Machine-learning estimates, not calculations

ML-r2SCAN+rVV10 gives a film of cubic PtIn₂ (111) on trigonal Nd₂O₃ (01-11) (remark: this method failed a lab check: work of separation) a work of separation of 0.8 J/m². ML-r2SCAN+rVV10 predicts that a film of hexagonal ZrB₂ (10-11) on rhombohedral BaSiF₆ (11-20) (remark: this method failed a lab check: work of separation) has a work of separation of 0.6 J/m². ML-r2SCAN+rVV10 predicts that a film of orthorhombic ScSi (010) on cubic Cs₂PtCl₆ (111) (remark: this method failed a lab check: work of separation) has a work of separation of 1.3 J/m². ML-r2SCAN+rVV10 predicts that I4/mmm In(001) on P4/mbm RbAlF4(111) (remark: this method failed a lab check: work of separation) has a work of separation of 0.3 J/m². ML-r2SCAN+rVV10 predicts that Pna21 CdP2(110) on F-43m ZnS(110) has a work of separation of 0.5 J/m². ML-r2SCAN+rVV10 gives a film of hexagonal HfB₂ (10-11) on tetragonal NbIr (110) a work of separation of 4.7 J/m². ML-r2SCAN+rVV10 gives Ccce AuSn4(001) on Pnnm RuSb2(110) (remark: this method failed a lab check: work of separation) a work of separation of 1.2 J/m². ML-r2SCAN+rVV10 predicts that Fm-3m Rb2O(111) on I4/mmm K2MgH4(001) has a work of separation of 0.2 J/m². ML-r2SCAN+rVV10 gives a film of cubic HgPo (100) on tetragonal Cu₂ZnSiTe₄ (001) (remark: this method failed a lab check: work of separation) a work of separation of 0.6 J/m². ML-r2SCAN+rVV10 predicts that a film of orthorhombic MoP₂ (021) on cubic NiSi₂ (111) has a work of separation of 2 J/m². ML-r2SCAN+rVV10 gives P63/mmc Nb4AlC3(0001) on Fm-3m ZrN(100) a work of separation of 2.4 J/m². ML-r2SCAN+rVV10 predicts that a film of cubic Pd (110) on tetragonal Th₂N₂Te (101) (remark: this method failed a lab check: work of separation) has a work of separation of 2.3 J/m². ML-r2SCAN+rVV10 gives P63/mmc Tm(10-10) on Fm-3m Pt(100) a work of separation of 5.6 J/m². ML-r2SCAN+rVV10 gives a film of cubic Fe (100) on tetragonal BaCu₂O₂ (001) (remark: this method failed a lab check: work of separation) a work of separation of 1.3 J/m². ML-r2SCAN+rVV10 gives a film of orthorhombic BaAg₂ (011) on tetragonal PdHg (101) a work of separation of 1.5 J/m². ML-r2SCAN+rVV10 predicts that Pm-3n Nb3Au(111) on P-3m1 CaCd2Sb2(0001) (remark: this method failed a lab check: work of separation) has a work of separation of 2.1 J/m².